Surrogate-model predictions for possibly hypothetical materials (not first-principles results):

* Hf4Ga6Ni6Ag6Au5 (101) (space group No. 6): ML-r2SCAN meta-GGA surface energy per unit area 1.35 J/m^2